Rough figures, taken from calculations and perturbed at random.

Approximate r²SCAN | diffusion of the Pd_Al-V_Al complex in Al (Fm-3m, #225, fcc) | solute–vacancy binding energy E_b (E_b > 0 for attraction) | about 0.11 eV
Result for diffusion of the Ta_Al-V_Al complex in Al (Fm-3m, #225, fcc), approximate r²SCAN level, solute–vacancy binding energy E_b (E_b > 0 for attraction): 0.2 eV.
The table lists the approximate r²SCAN solute–vacancy binding energy E_b (E_b > 0 for attraction) for diffusion of the Ge_Ru-V_Ru complex in Ru (P6_3/mmc, #194, hcp) as 0.50 eV.
Using approximate r²SCAN, we find that the solute–vacancy binding energy E_b (E_b > 0 for attraction) for diffusion of the Cr_Ag-V_Ag complex in Ag (Fm-3m, #225, fcc) is about 0.01 eV.
For diffusion of the Al_Ru-V_Ru complex in Ru (P6_3/mmc, #194, hcp), we find the approximate r²SCAN solute–vacancy binding energy E_b (E_b > 0 for attraction) to be 0.23 eV.
Our approximate r²SCAN estimate of the solute–vacancy binding energy E_b (E_b > 0 for attraction) for diffusion of the Zn_Ti-V_Ti complex in Ti (P6_3/mmc, #194, hcp) is 0.07 eV.
The approximate r²SCAN value of the solute–vacancy binding energy E_b (E_b > 0 for attraction) for diffusion of the Re_Ru-V_Ru complex in Ru (P6_3/mmc, #194, hcp) is about 0.02 eV.
Method: approximate r²SCAN; property: solute–vacancy binding energy E_b (E_b > 0 for attraction); structure: diffusion of the Mo_Al-V_Al complex in Al (Fm-3m, #225, fcc); value: about 0.06 eV.
Applied to Ag migration by the vacancy mechanism in Ru (P63/mmc, hcp, on Ru's site, paired with a vacancy of Ru), approximate r²SCAN gives the solute–vacancy binding energy E_b (E_b > 0 for attraction) as 0.40 eV.
For diffusion of the Ti_Nb-V_Nb complex in Nb (Im-3m, #229, bcc), approximate r²SCAN gives the solute–vacancy binding energy E_b (E_b > 0 for attraction) as 0.24 eV.
Q: What is the approximate r²SCAN solute–vacancy binding energy E_b (E_b > 0 for attraction) for diffusion of the Nb_Au-V_Au complex in Au (Fm-3m, #225, fcc)? A: about 0.12 eV.
The short answer is that the approximate r²SCAN solute–vacancy binding energy E_b (E_b > 0 for attraction) for diffusion of the Pd_W-V_W complex in W (Im-3m, #229, bcc) is about 0.62 eV.
